Surrogate-model predictions

{"formula": "m-HfO2", "case": "interstitial Li next to interstitial Li", "xc": "surrogate HSE06", "neutral binding energy [eV]": 0.76}